Estimates from a network trained on simulations for materials that may not exist (not simulated directly):

At the ML-r²SCAN level, Sr₂Zr₃O₈ (C2/m, #12) (remark: without LO-TO splitting) shows a highest-frequency Γ mode without LO–TO splitting of 651 cm⁻¹.
According to ML-HSE06 + spin-orbit coupling, the Ge₀.₇₁₈₇₅Si₀.₂₈₁₂₅/Sn₀.₁₂₅Si₀.₈₇₅ interface (substrate: Si(001)) (remark: this method failed a lab check) has a band offset VBM(first layer) − VBM(second layer) of 0.25 eV.
According to ML-r²SCAN, a neutral As vacancy in In₂AsSb (I4̄2d, #122) (arsenic chemical potential at its upper limit) has an energy of formation of 2.54 eV.
At the ML-r²SCAN level, Ag₂SO₃ (001) (P2₁/c, #14) (from the bulk band edges) shows an E_vac − E_VBM of 5.97 eV.
According to ML-r²SCAN, ZrO₂ (010) (Pbca, #61) (from the bulk band edges) has an E_vac − E_VBM of 7.86 eV.
According to ML-r²SCAN, NaCrScTe₄ (Imma, #74) has an E_f of -0.89 eV atom⁻¹.
According to ML-r²SCAN with HSE06 band edges, Mg on Al's site in GdSc3Al3HO10 (R3m) (remark: further charges may be stable) has a (0/-1) level relative to the valence band maximum of 1.03 eV.
According to ML-HSE, a Li-on-Mg substitution in LaMg₂NbN₄ (Pmn2₁, #31) (remark: further charges may be stable) has a (0/-1) level relative to the valence band maximum of 0.38 eV.
At the ML-r²SCAN level, the Zn–V exchange defect in VZn₅ (P4/mmm, #123) (charge: 0) shows a formation energy of a close antisite pair of 1.05 eV.
At the ML-r²SCAN level, La₄Zr₈Ti₆GaPd₂ (Pm, #6) shows a predicted band gap of 0.00 eV.
At the ML-r²SCAN level, crystalline Os on top of amorphous ZrO₂ (remark: a learned potential made the glass; this method failed a lab check) shows an effective gate work function φ_m,eff of 4.56 eV.
At the ML-r²SCAN+rVV10 with HSE06 band edges level, the trigonal MgI₂ (0001)/orthorhombic In₄Se₃ (010) interface shows a band offset VBM(film) − VBM(substrate) of -2.10 eV.
At the ML-r²SCAN level, Ti₄Co₄SnSb₃H (Cm, #8) shows a predicted band gap of 0.87 eV.
At the ML-r²SCAN level, crystalline MoNbN₂ on top of amorphous Al₂O₃ (remark: a learned potential made the glass) shows an unrelaxed W_sep of 1.61 J/m^2.
According to ML-r²SCAN+rVV10 with HSE06 band edges, single-layer BiOCl in contact with Tl (101̄0) (remark: this method failed a lab check) has a Φ_Bn of -0.38 eV.
At the ML-r²SCAN level, ZnSiO₃ (Amm2, #38) shows a modulus of rigidity of 34.1 GPa.
At the ML-r²SCAN with HSE06 band edges level, a F-on-O substitution in Zn₂Pb₃O₈ (C2/m, #12) (Δμ at the growth limit of lowest defect ΔH_f) (remark: further charges may be stable) shows a midgap formation energy of -0.77 eV.
According to ML-r²SCAN, Sc₂SbSi (Amm2, #38) has a predicted band gap of 0.00 eV.
According to ML-r²SCAN+rVV10, Na₃Pb₂Cl₇ (Cmc2₁, #36) has a K_0 of 25.4 GPa.
At the ML-r²SCAN level, CdZn₄Te₅ (P2/m, #10) shows a clamped-ion dielectric permittivity ε(∞) of 7.64.
According to ML-r²SCAN+rVV10, glassy germanium boron calcium oxide (Ge₀.₅₇B₀.₃₆Ca₀.₀₇O₁.₇₅) (remark: a learned potential made the glass) has a tensile modulus of 44.1 GPa.
According to ML-r²SCAN+rVV10, NaTlBeTe2 (C2/m) has an E_f of -0.57 eV atom⁻¹.
According to an ML model of a dielectric-dependent hybrid + spin-orbit coupling, the BaTiO₃/PbGe₀.₇₅Zr₀.₂₅O₃ interface (substrate: PrScO₃(001)) (remark: this method failed a lab check) has a band offset CBM(second layer) − CBM(first layer) of 0.39 eV.
At the ML-HSE level, Cs₆HBr₅ (C2/m, #12) shows a predicted band gap of 4.43 eV.
At the ML-r²SCAN level, Sc₂WO₆ (P2₁2₁2₁, #19) (remark: without LO-TO splitting) shows a highest-frequency Γ mode without LO–TO splitting of 872 cm⁻¹.
At the ML-r²SCAN level, AuOBr (R3̄, #148) (remark: without LO-TO splitting) shows a highest-frequency Γ mode without LO–TO splitting of 603 cm⁻¹.
At the ML-r²SCAN level, Pd4Au4Mg (I4/mmm) shows a predicted band gap of 0.00 eV.
According to ML-r²SCAN+rVV10, C₂₄H₂₆Br₂Ir₂ (P1̄, #2) has a modulus of rigidity of 5.3 GPa.
According to ML-r²SCAN with hybrid band edges, amorphous ZnGeO3 on monolayer WS2 (remark: a learned potential made the glass; this method failed a lab check) has a ΔE_c (insulator minus the semiconductor) of 0.14 eV.
At the ML-r²SCAN+rVV10 with HSE06 band edges level, P63/mmc Ru(10-11) on Fm-3m BaO(100) (remark: this method failed a lab check) shows a Φ_Bn of 0.78 eV.
According to ML-r²SCAN, crystalline Ru₃ZrC₄ on top of amorphous HfO₂ (remark: a learned potential made the glass; this method failed a lab check) has an effective gate work function φ_m,eff of 4.09 eV.
At the ML-r²SCAN+rVV10 level, NbC (110) with a Cu (111) overlayer (remark: this method failed a lab check) shows an ideal work of separation (W_sep) of 3.46 J/m^2.